Surrogate-model predictions

## 4H-carborundum in P6₃mc, (P_C + V_Si) complex
ML-estimated HSE06 results
binding energy Eb (positive means attraction) for neutral defects: 4.29 eV

## orthorhombic hafnium dioxide (HfO₂) in Pca2₁, (Y_Hf + Liᵢ) complex
ML-HSE06 results
binding energy Eb (positive means attraction) for (Y_Hf-Liᵢ)[−2] from Y_Hf[−1] + Liᵢ[−1]: 0.12 eV